Surrogate-model predictions

ML-estimated r2SCAN+rVV10 run on I4/mmm MoSi2(001) on Pm-3m NbRh3(100) finished: work of separation = 5 J/m²
ML-estimated r2SCAN+rVV10 run on CrB-type nickel monoboride (111)/B2 TbMg(110) finished: work of separation = 3 J/m²
ML-estimated r2SCAN+rVV10 run on Fm-3m Al(110) on I4/m Nb21S8(110) finished: work of separation = 3.8 J/m²
ML-estimated r2SCAN+rVV10 run on rhombohedral arsenic(0001)/cubic TiIr3(110) finished: work of separation = 2.7 J/m²
ML-estimated r2SCAN+rVV10 run on cubic iridium(100)/trigonal AgScSe2(10-12) (remark: this method failed a lab check: work of separation) finished: work of separation = 2.3 J/m²
ML-estimated r2SCAN+rVV10 run on tetragonal zirconium silicon sulfide (001)/fcc platinum(100) finished: work of separation = 2.1 J/m²
ML-estimated r2SCAN+rVV10 run on P-3m1 SnS2(0001) on P-3m1 CaMg2Sb2(0001) finished: work of separation = 0.4 J/m²
ML-estimated r2SCAN+rVV10 run on cubic germanium telluride (110)/tetragonal AgLaOS(001) finished: work of separation = 1 J/m²